Neither calculated nor measured, every value below is a machine-learned model's estimate of what the named method would find. Some random noise has been added.

For the interfacial work of separation (both surfaces relaxed, impurity retained by the one that binds it more strongly) for Ni(111) deposited over a sheet density of 4.6e14 chlorine atoms per cm² on ZnAl2O4(001) (spinel structure) (remark: this method failed a lab check: a work of adhesion's change between two substrates), the ML-r2SCAN+rVV10 value is 0.3 J/m^2.
Method: ML-r2SCAN+rVV10; property: relaxed work of separation; structure: an interface holding 3.0e14 atoms/cm² of oxygen between Sc(0001) and Si2N2O(110) (sinoite structure) (remark: this method failed its lab check); value: 2.56 J/m^2.
Estimated relaxed work of separation (cost per unit area of detaching the film, with the impurity on the more favourable face) for Bi(0001) deposited over 4.4 zirconium atoms per square nanometre on NiSi(111) (MnP structure) (remark: not checked against measurements) (ML-r²SCAN): about 1.5 J/m^2.
ML-r²SCAN predicts the relaxed separation work for the CuAu(101)/WSi2(101) (molybdenum disilicide structure) interface with oxygen at an areal density of 6.5 nm^-2 (remark: not checked against measurements) to be about 1.3 J/m^2.
We consider the CuPd(110)/IrO2(100) (rutile structure) interface after the addition of hydrogen at a dose of 9.4e14 cm^-2 (remark: this method has passed no lab check, and failed one on pairs that react), for which the ML-r2SCAN+rVV10 relaxed work of separation (impurity left on the energetically preferred surface) is 1.7 J/m^2.
In this work, the relaxed work of separation (cost per unit area of detaching the film, with the impurity on the more favourable face) for Pd(111) on TiO2(101) (rutile structure) with oxygen at 9.0 atoms per nm² trapped beneath the film (remark: this method failed a lab check: a work of adhesion's change between two substrates) at the ML-r2SCAN+rVV10 level is 0.5 J/m^2.
This section concerns the TiN(001)/MgTiO3(10-14) (ilmenite structure) interface with an amount of boron equivalent to 0.25 ML (remark: not checked against measurements), whose interfacial work of separation in ML-r²SCAN is about 0.7 J/m^2.
Property: relaxed work of separation (impurity left on the energetically preferred surface); system: a film of Ag(111) on MoSi2(001) (molybdenum disilicide structure) with 7.6e14 nitrogen atoms per square centimetre at the interface (remark: not checked against measurements); ML-r²SCAN value: about 1.1 J/m^2.
ML-r2SCAN+rVV10 | Bi(0001) deposited over 4.3 carbon atoms per square nanometre on NiSi(210) (MnP structure) (remark: this method has passed no lab check, and failed one on pairs that react) | impurity-modified work of separation | about 0.92 J/m^2
[ML-r²SCAN] The relaxed work of separation (impurity left on the energetically preferred surface) for the CuAu(101)/Ru-terminated RuSi(111) (caesium chloride structure) boundary decorated with 3.9 atoms/nm² of silicon (remark: not checked against measurements) is 1.91 J/m^2.
